Calculated results with some random noise added

Within approximate HSE, N on As's site next to interstitial H in zinc-blende GaAs [F-43m] is found to have a pairing energy (positive if bound) for neutral pair from neutral constituents of 2.19 eV. Within approximate HSE, In on the Zn site adjacent to a H interstitial in OZn is found to have a pairing energy (positive if bound) for (In_{Zn}–H_{i})^{2+} from In_{Zn}^{+} + H_{i}^{+} of -0.47 eV. Mg on Hf's site next to interstitial H in HfZrO4 [Pc] (an ordered alloy) was studied in approximate HSE, where its pairing energy (positive if bound) for (Mg_{Hf}–H_{i})^{-} from Mg_{Hf}^{2-} + H_{i}^{+} equals 0.74 eV. Ca on the Zr site adjacent to Si on the Zr site in monoclinic O2Zr was studied in approximate HSE (remark: some electrons of Ca_Zr–Si_Zr(-3) may be the host's own), where its pairing energy (positive if bound) for (Ca_{Zr}–Si_{Zr})^{3-} from Ca_{Zr}^{2-} + Si_{Zr}^{-} equals 0.41 eV. Mg on In's site next to Sn on In's site in zinc-blende InP [F-43m] was studied in approximate HSE, where its pairing energy (positive if bound) for neutral pair from neutral constituents equals 1.7 eV. Al on the Si site adjacent to an O monovacancy in HfO4Si [I4_1/amd, No. 141] was studied in approximate HSE, where its pairing energy (positive if bound) for neutral pair from neutral constituents equals 3.76 eV. Within approximate HSE, substitutional Ge adjacent to the Si self-interstitial in Si is found to have a pairing energy (positive if bound) for (Ge_{Si}–Si_{i})^{0} from Ge_{Si}^{0} + Si_{i}^{0} of 0.06 eV. Within approximate HSE, C on N's site next to a vacancy of B in BN [F-43m] (remark: C_N–v_B(-3) may not be converged; C_N–v_B can rearrange into a lower defect) is found to have a pairing energy (positive if bound) for (C_{N}–V_{B})^{3-} from C_{N}^{-} + V_{B}^{2-} of -0.54 eV.